Machine-learning estimates, not calculations

At the estimated r²SCAN+rVV10 level, orthorhombic Rh2S3(001)/tetragonal MnO2(110) shows an interface separation energy of 1.33 J m-2.
At the estimated r²SCAN+rVV10 level, trigonal SrMg2Sb2(0001)/trigonal SnS2(0001) shows an interface separation energy of 0.44 J m-2.
At the estimated r²SCAN+rVV10 level, trigonal IrGe4(10-10)/monoclinic BiVO4(11-1) (remark: this method failed a lab check: work of separation) shows an interface separation energy of 0.88 J m-2.
At the estimated r²SCAN+rVV10 level, R-3m Sb(01-15) on F-43m AlSb(111)B (remark: this method failed a lab check: work of separation) shows an interface separation energy of 0.73 J m-2.
At the estimated r²SCAN+rVV10 level, hexagonal Hf2S(0001)/rhombohedral RbTbS2(10-14) (remark: this method failed a lab check: work of separation) shows an interface separation energy of 1.84 J m-2.
At the estimated r²SCAN+rVV10 level, B2 TbZn(110)/tetragonal AgAlS2(101) (remark: this method failed a lab check: work of separation) shows an interface separation energy of 1.91 J m-2.
At the estimated r²SCAN+rVV10 level, orthorhombic TiGe2(010)/orthorhombic SrSn(010) shows an interface separation energy of 0.99 J m-2.
At the estimated r²SCAN+rVV10 level, Pb(001) on top of BaWO4(001) (remark: this method failed a lab check: a work of adhesion's change between two substrates) shows a work of interfacial separation per unit area of 0.31 J m-2.
According to estimated r²SCAN+rVV10, tetragonal Mo2N(101)/orthorhombic FeAl6(111) has an interface separation energy of 4.26 J m-2.
At the estimated r²SCAN+rVV10 level, β-DyH2(111)/3C-Ag(100) shows an interface separation energy of 1.71 J m-2.
At the estimated r²SCAN+rVV10 level, tetragonal ZnGeAs2(110)/monoclinic Ga2Se3(010) shows an interface separation energy of 1.27 J m-2.
At the estimated r²SCAN+rVV10 level, tetragonal Ta5Si3(101)/hexagonal GaN(11-20) (remark: this method failed a lab check: work of separation) shows an interface separation energy of 2.93 J m-2.
At the estimated r²SCAN+rVV10 level, Pm-3m LaPd3(110) on Cmcm Fe3Al2Si4(010) shows an interface separation energy of 3.73 J m-2.
According to estimated r²SCAN+rVV10, orthorhombic Cu3Sn(001)/tetragonal SrGa4(103) has an interface separation energy of 1.53 J m-2.
According to estimated r²SCAN+rVV10, tetragonal Mo5Si3(101)/monoclinic MgV2O6(001) (remark: this method failed a lab check: work of separation) has an interface separation energy of 2.34 J m-2.
At the estimated r²SCAN+rVV10 level, C49 ZrSi2(001)/α-SrTa2O6(100) (remark: this method failed a lab check: work of separation) shows an interface separation energy of 1.22 J m-2.
According to estimated r²SCAN+rVV10, C49 ZrSi2(010)/tetragonal HfSiS(001) has an interface separation energy of 2.5 J m-2.
According to estimated r²SCAN+rVV10, orthorhombic ScGe2(010)/orthorhombic ZrGe2(010) has an interface separation energy of 3.68 J m-2.
At the estimated r²SCAN+rVV10 level, I-42m NiSi3P4(101) on P63mc ZnO(11-20) shows an interface separation energy of 1.4 J m-2.
According to estimated r²SCAN+rVV10, cubic LaPt2(110)/CsCl-type PrMg(110) has an interface separation energy of 2.66 J m-2.
At the estimated r²SCAN+rVV10 level, P6/mmm ZrB2(0001) on P4/mbm Nb3B2(100) shows an interface separation energy of 5.35 J m-2.
At the estimated r²SCAN+rVV10 level, I4/m Ti5Se4(110) on P-31m Li2ZrF6(10-10) (remark: this method failed a lab check: work of separation) shows an interface separation energy of 0.42 J m-2.
According to estimated r²SCAN+rVV10, I4/m Nb5Te4(100) on P4/nmm LaOF(100) (remark: this method failed a lab check: work of separation) has an interface separation energy of 0.26 J m-2.
According to estimated r²SCAN+rVV10, MgCu2-type HfMo2(111)/NaCl-type PaN(100) has an interface separation energy of 3.28 J m-2.
At the estimated r²SCAN+rVV10 level, Pm-3m ScAl3(100) on F-43m LuNiSb(100) (remark: this method failed a lab check: work of separation) shows an interface separation energy of 2.52 J m-2.
According to estimated r²SCAN+rVV10, Pnma HfSi(001) on P-3m1 AgScSe2(10-10) (remark: this method failed a lab check: work of separation) has an interface separation energy of 1.54 J m-2.
At the estimated r²SCAN+rVV10 level, hexagonal Cd(0001)/cubic HfW2(111) shows an interface separation energy of 3.25 J m-2.
According to estimated r²SCAN+rVV10, tetragonal ZnGa2Te4(001)/1:2 ordered perovskite Ba3MgNb2O9(10-12) has an interface separation energy of 0.99 J m-2.
At the estimated r²SCAN+rVV10 level, cubic ScPd3(110)/B2 NdZn(100) shows an interface separation energy of 3.38 J m-2.
According to estimated r²SCAN+rVV10, body-centered cubic Li(100)/rhombohedral RbHoS2(0001) (remark: this method failed a lab check: work of separation) has an interface separation energy of 0.21 J m-2.
According to estimated r²SCAN+rVV10, C49 HfGe2(010)/tetragonal MnAl(201) has an interface separation energy of 2.84 J m-2.
At the estimated r²SCAN+rVV10 level, cubic CoSi2(111)/C11b TaNi2(110) shows an interface separation energy of 4.21 J m-2.